Machine-learning estimates, not calculations

| Compound | Functional | Remark | Interface separation energy [J/m^2] |
|---|---|---|---|
| Ta5Si3(211) (I4/mcm)/MoS2(0001) (P63/mmc) stack | estimated r²SCAN+rVV10 | this method failed a lab check: work of separation | 0.82 |
| Nb(110) (Im-3m)/ZrS(001) (P4/nmm) stack | estimated r²SCAN+rVV10 | - | 2.46 |
| Mo3Ga(111) (Pm-3n)/Cd(10-11) (P63/mmc) stack | estimated r²SCAN+rVV10 | - | 2.83 |
| Cu3Al(001) (Pmmn)/In(001) (I4/mmm) stack | estimated r²SCAN+rVV10 | - | 1.94 |